# Surrogate-model predictions for possibly hypothetical materials (not calculations)

We ran ML-r2SCAN and r2SCAN+rVV10 on Ba₄SbAsO [I4mm, no. 107] and found that its optical permittivity ε_opt is 7.69. When the (010) surface of bismuth titanium niobium oxide BiTiNbO₆ [Pna2₁, no. 33] is calculated with ML-RPBE, the RPBE adsorption energy of H is 0.18 eV. We ran ML-r2SCAN+U+rVV10 on the potassium lead vanadium chloride KPbVCl₆ [P312, no. 149] and found that its electron effective mass m* is 8.6 m_e. We ran ML-r2SCAN+rVV10 with HSE06 band edges on a cubic SrF₂(110)/cubic SrO(100) heterostructure and found that its valence band offset Ev(SrF₂) − Ev(SrO) is -3.89 eV. When BL HfSe₃ is calculated with ML-r2SCAN+rVV10 (remark: this method failed a lab check), the W_sep is 0.339 J/m^2. When cubic TbMg(100) covered by trigonal Co₂AlSi₂(011̄1), fit 2 is calculated with ML-r2SCAN+rVV10 (remark: this method failed a lab check), the ideal work of separation is 3.00 J/m^2. When the (101̄0) surface of gallium platinum indium arsenide GaPt₂InAs₂ [P6₃/mmc, no. 194] is calculated with ML-r2SCAN, the H₂O adsorption energy using the regularized-restored SCAN (r²SCAN) functional is -0.52 eV. When B on Si's site in RuSi [P213] is calculated with ML-r2SCAN with HSE06 band edges (remark: further charges may be stable), the E(+/0) - E_VBM is 0.10 eV. We ran ML-r2SCAN on Ni₂Co intermetallic [Cmcm, no. 63] and found that its modulus of rigidity is 102 GPa. When the chromium titanium molybdenum oxide CrTiMoO₆ [P4₂nm, no. 102] is calculated with ML-r2SCAN+U, the electron effective mass m* is 1.93 m_e. When the point defect Hᵢ in In₂S₃ (indium sulfide) [R3̄c, no. 167] (under the most favorable growth conditions for the defect) is calculated with ML-r2SCAN with HSE06 band edges (remark: further charges may be stable), the formation energy ΔEf with the Fermi level at the center of the bandgap is 0.36 eV. We ran ML-r2SCAN with HSE06 band edges on a TiCu contact on β-Ga₂O₃(001) (remark: this method failed a lab check) and found that its φBn is -0.07 eV. When H in Rh at 650 K is calculated with ML-r2SCAN, the Gibbs free energy of grain boundary segregation is -0.38 eV. We ran ML-r2SCAN+rVV10 on amorphous Ge16Ta49Se35 (remark: a learned potential made the glass) and found that its gravimetric density is 10.49 g/cm^3. When Fr3KLi2Fe2F12 [R3m] is calculated with ML-r2SCAN, quasi-harmonic to first order, the mean linear thermal expansion coefficient at room temperature from r2SCAN is 35.3 ppm/K. When amorphous Nb-Si-Ge-O (cation ratio Nb:Si:Ge = 78:12:10) is calculated with ML-r2SCAN+rVV10 (remark: a learned potential made the glass), the modulus of elasticity is 62 GPa. When a film of a-Ga₀.₇Hf₀.₃O₁.₆₅ on SiGe is calculated with ML-r2SCAN with hybrid band edges (remark: a learned potential made the glass; this method failed a lab check), the conduction band offset Ec(Ga₀.₇Hf₀.₃O₁.₆₅) − Ec(SiGe) is 0.53 eV. When a stack with a mixed oxide of molybdenum (75%) and cerium (25%) between amorphous SiO₂ and amorphous HfO₂ is calculated with ML-r2SCAN (remark: a learned potential made the glass; this method failed a lab check; the HfO2 is largely crystalline), the threshold voltage shift is -0.395 V. When the trigonal Co₂AlSi₂(011̄1)/orthorhombic Bi₂TeO₆(010) interface is calculated with ML-r2SCAN+rVV10 with HSE06 band edges (remark: this method failed a lab check), the φBn is 0.27 eV. When a Ga₀.₅Al₀.₅N/Zn₀.₈₇₅Cd₀.₁₂₅O heterostructure, (101̄0) orientation, at the in-plane lattice constant of Cd₀.₁₂₅Zn₀.₈₇₅O is calculated with ML-HSE06 + SOC (remark: this method failed a lab check), the conduction band offset Ec(Cd₀.₁₂₅Zn₀.₈₇₅O) − Ec(Al₀.₅Ga₀.₅N) is -1.00 eV. When amorphous As15Sb59Se26 is calculated with ML-r2SCAN+rVV10 (remark: a learned potential made the glass), the modulus of elasticity is 27.7 GPa. When a Ga₀.₃₇₅In₀.₆₂₅N/Ga₀.₀₆₂₅Al₀.₉₃₇₅N heterostructure, (101̄0) orientation, at the in-plane lattice constant of Mg₀.₃₁₂₅Zn₀.₆₈₇₅O is calculated with ML-HSE06 + SOC (remark: this method failed a lab check), the conduction band offset Ec(Al₀.₉₃₇₅Ga₀.₀₆₂₅N) − Ec(In₀.₆₂₅Ga₀.₃₇₅N) is 1.72 eV. We ran ML-r2SCAN with HSE06's shift on amorphous Te-Y-Mg-O (cation ratio Te:Y:Mg = 82:9:9) (remark: a learned potential made the glass; this method failed a lab check) and found that its predicted optical band gap (Tauc) is 3.66 eV. When the point defect Va_Na in Na₄SiS₄ (sodium orthothiosilicate) [P4̄2₁c, no. 114] is calculated with ML-DD-RSH-CAM (remark: further charges may be stable), the acceptor ionization energy (0/-) is 1.36 eV.